ML-r2SCAN+U gives the Co–Ru antisite pair in Co2Fe2Mg3O10Ru (P312, no. 149) (charge: 0) a ΔE for site exchange of a nearby atom pair of 0.2 eV.
ML-r2SCAN+rVV10 predicts that the Ge–Te antisite pair in ordered GeTe0.25Se0.75 (R3m, no. 160) (charge: 0) has a ΔE for site exchange of a nearby atom pair of 1.2 eV.
ML-DFT (r2SCAN) predicts that the Bi–W antisite pair in bismuth tungstate (C2/c, no. 15) (charge: 0) has a ΔE for site exchange of a nearby atom pair of 2.4 eV.
ML-DFT (r2SCAN) predicts that Si and Hf on each other's sites in Hf3SiO8 (I-42m) (charge: 0) has a ΔE for site exchange of a nearby atom pair of 2.2 eV.
ML-DFT (r2SCAN) gives the Ag–Mg antisite pair in Ag2MgS4Sn (P-42m, no. 111) (charge: 0) a ΔE for site exchange of a nearby atom pair of 0.2 eV.
ML-DFT (r2SCAN) predicts that Ge and Mg on each other's sites in La4Mg3Ge (P4/mmm) (charge: 0) has a ΔE for site exchange of a nearby atom pair of 0.3 eV.
ML-DFT (r2SCAN) gives the Au–Ga antisite pair in Au5Ga14Y5 (Cmcm, no. 63) (charge: 0) a ΔE for site exchange of a nearby atom pair of 0.2 eV.
ML-DFT (r2SCAN) predicts that the Co–La antisite pair in C2CoLa (Cc, no. 9) (charge: 0) has a ΔE for site exchange of a nearby atom pair of 7.7 eV.
ML-DFT (r2SCAN) gives B and Sb on each other's sites in B6Sb (R-3m) (charge: 0) a ΔE for site exchange of a nearby atom pair of 3.4 eV.
ML-DFT (r2SCAN) gives As and Sn on each other's sites in SnAs2O7 (C2) (charge: 0) a ΔE for site exchange of a nearby atom pair of 1.7 eV.
ML-DFT (r2SCAN) predicts that the V–Cu antisite pair in Cu2VY (Fm-3m, no. 225) (charge: 0) has a ΔE for site exchange of a nearby atom pair of 0.8 eV.
ML-DFT (r2SCAN) predicts that the H–C antisite pair in C18H15AgN4O4 (P-1, no. 2) (charge: 0) has a ΔE for site exchange of a nearby atom pair of 0.9 eV.
ML-DFT (r2SCAN) gives La and Mn on each other's sites in La3Mn (Pnma) (charge: 0) a ΔE for site exchange of a nearby atom pair of 1.2 eV.
ML-DFT (r2SCAN) predicts that Al and Pd on each other's sites in Pd2Al3 (P-3m1) (charge: 0) has a ΔE for site exchange of a nearby atom pair of 2.1 eV.
ML-DFT (r2SCAN) predicts that the Al–Se antisite pair in AlSe (P21/m, no. 11) (charge: 0) has a ΔE for site exchange of a nearby atom pair of 4.8 eV.
ML-DFT (r2SCAN) predicts that the W–Y antisite pair in Cu3O8SrWY (Cmmm, no. 65) (charge: 0) has a ΔE for site exchange of a nearby atom pair of 2.7 eV.
ML-DFT (r2SCAN) predicts that the Sc–Zn antisite pair in LaSc3Zn2 (P63/mmc, no. 194) (charge: 0) has a ΔE for site exchange of a nearby atom pair of 1.3 eV.
ML-DFT (r2SCAN) predicts that the Sn–Ba antisite pair in BaBi2Sn2 (R-3m, no. 166) (charge: 0) has a ΔE for site exchange of a nearby atom pair of 1.2 eV.
ML-DFT (r2SCAN) gives the Sb–Cu antisite pair in Cu3S4Sb (I-42m, no. 121) (charge: 0) a ΔE for site exchange of a nearby atom pair of 1.9 eV.
ML-DFT (r2SCAN) gives the Zr–K antisite pair in KSe6Zr5 (P-6m2, no. 187) (charge: 0) a ΔE for site exchange of a nearby atom pair of 2.9 eV.
ML-DFT (r2SCAN) predicts that In and Ni on each other's sites in NiIn2 (Fm-3m) (charge: 0) has a ΔE for site exchange of a nearby atom pair of 2.3 eV.
ML-DFT (r2SCAN) predicts that the Al–Zn antisite pair in AlInO4Zn (Cmcm, no. 63) (charge: 0) has a ΔE for site exchange of a nearby atom pair of 0.8 eV.
ML-DFT (r2SCAN) gives the Ir–Pt antisite pair in Al4Co2IrPt (R-3m, no. 166) (charge: 0) a ΔE for site exchange of a nearby atom pair of -0.1 eV.
ML-DFT (r2SCAN) predicts that the Na–Ga antisite pair in GaNaSe2 (I-42d, no. 122) (charge: 0) has a ΔE for site exchange of a nearby atom pair of 2.2 eV.